Machine-learning estimates, not calculations

At the ML-predicted r2SCAN+rVV10 level, Pm-3m CsPbBr3(110) on Amm2 KNbO3(100) shows a work of separation of 0.42 J/m². According to ML-predicted r2SCAN+rVV10, Co2FeAl(110) grown on WN(10-10) has a work of separation of 2.52 J/m². According to ML-predicted r2SCAN+rVV10, CaHBr(001) grown on Cu2ZnGeTe4(001) has a work of separation of 0.22 J/m². According to ML-predicted r2SCAN+rVV10, Pnnm Pd2B(101) on P63/mmc Zr2InN(0001) has a work of separation of 4.57 J/m². At the ML-predicted r2SCAN+rVV10 level, Rh(111) grown on trigonal SiO2(10-11) (remark: this method failed a lab check: work of separation) shows a work of separation of 2.3 J/m². At the ML-predicted r2SCAN+rVV10 level, WN(0001) grown on AlB2-type YSi2(10-11) shows a work of separation of 4.04 J/m². At the ML-predicted r2SCAN+rVV10 level, I4/mmm Pr2O2Te(101) on Pnma BaCu2S2(101) shows a work of separation of 0.94 J/m². According to ML-predicted r2SCAN+rVV10, MgBr2(0001) grown on ZnTiO3(0001) has a work of separation of 0.33 J/m².